# Surrogate-model predictions

ScPd3 on GaP(001) by ML-r²SCAN → interfacial energy σ 0.38 J/m2
Pd$_2$B on top of O-terminated diamond (001) by ML-r²SCAN → interfacial energy σ -1.23 J/m2
MgGa$_2$ on top of 6H-SiC (0001) by ML-r²SCAN → interfacial energy σ 1.41 J/m2
TaB$_2$ on top of Si (111), with segregated Pt by ML-r²SCAN → interfacial energy σ 0.66 J/m2
HfN on c-BN(110) by ML-r²SCAN → interfacial energy σ 3.37 J/m2
TiGa$_3$ on top of Si (110), with segregated Li by ML-r²SCAN → interfacial energy σ 0.84 J/m2
Hf2Ga on Ge(110) by ML-r²SCAN → interfacial energy σ 0.25 J/m2
TiAl3 on N-terminated diamond(001) by ML-r²SCAN → interfacial energy σ 1.84 J/m2
CuGa$_2$ on top of InP (110) by ML-r²SCAN → interfacial energy σ 0.62 J/m2
Ta$_3$B$_4$ on top of AlGaAs$_2$ (001) by ML-r²SCAN → interfacial energy σ 1.77 J/m2
Pd on diamond(001) by ML-r²SCAN → interfacial energy σ 3.70 J/m2
Pd3P on Ge(111) by ML-r²SCAN → interfacial energy σ 0.19 J/m2
Pd3B on GaSb(110) by ML-r²SCAN → interfacial energy σ -0.05 J/m2
YPb$_3$ on top of Si (110) by ML-r²SCAN → interfacial energy σ 0.51 J/m2
ScPd on top of CdS (000$\bar{1}$) by ML-r²SCAN → interfacial energy σ -1.10 J/m2
RuGa on top of ZnS (001) by ML-r²SCAN → interfacial energy σ 0.93 J/m2
Ir$_2$P on top of 3C-SiC (001) by ML-r²SCAN → interfacial energy σ 0.84 J/m2
La$_2$Sb on top of InAs (110) by ML-r²SCAN → interfacial energy σ -1.56 J/m2
Sc on InP(001) by ML-r²SCAN → interfacial energy σ -3.19 J/m2
Cu on β-Ga2O3(010) by ML-r²SCAN → interfacial energy σ 2.09 J/m2
V$_3$Pd on top of GaP (001) by ML-r²SCAN → interfacial energy σ 0.17 J/m2
HfGa$_2$ on top of Si (110), with segregated Sr by ML-r²SCAN → interfacial energy σ 0.73 J/m2
CuS on top of c-BN (001) by ML-r²SCAN → interfacial energy σ 3.97 J/m2
Tm on top of AlGaAs$_2$ (001) by ML-r²SCAN → interfacial energy σ -2.94 J/m2
CaGe on top of BP (001) by ML-r²SCAN → interfacial energy σ 0.36 J/m2
Y$_3$Ge$_5$ on top of 6H-SiC (000$\bar{1}$) by ML-r²SCAN → interfacial energy σ 1.56 J/m2
Ni3Sn4 on InGaAs2(001) by ML-r²SCAN → interfacial energy σ 0.84 J/m2
Pt$_2$Sn$_3$ on top of Si (001) by ML-r²SCAN → interfacial energy σ 0.52 J/m2
VPt$_2$ on top of Ga$_2$AsP (110) by ML-r²SCAN → interfacial energy σ 0.71 J/m2
Mg$_3$La on top of 6H-SiC (0001) by ML-r²SCAN → interfacial energy σ 1.14 J/m2
Ta$_2$B on top of AlGaN$_2$ (0001) by ML-r²SCAN → interfacial energy σ 1.38 J/m2
GdB$_6$ on top of GaN (10$\bar{1}$0) by ML-r²SCAN → interfacial energy σ 1.48 J/m2